Surrogate-model predictions

{"formula": "4H-silicon carbide", "case": "Si–Cr defect pair (Si_{C}–Crᵢ)", "xc": "ML-HSE06", "remark": "shallow levels aren't counted", "transition level above valence band (+1/0) [eV]": 2.56}
{"formula": "monoclinic hafnium oxide", "case": "vacancy–Cu defect pair (Vac_{Hf}–Cuᵢ)", "xc": "estimated HSE06", "remark": "shallow levels aren't counted", "transition level above valence band (+1/-1) [eV]": 1.42}
{"formula": "gallium nitride", "sg": "P6₃mc", "case": "diffusion of interstitial Cd, wurtzite, q = 0", "xc": "ML-estimated HSE06", "migration barrier [eV]": 0.76}
{"formula": "monoclinic gallium oxide", "case": "Ti–Be defect pair (Ti_{Ga}–Beᵢ)", "xc": "ML-HSE06", "binding energy (positive if they attract) (between neutral defects) [eV]": 0.09}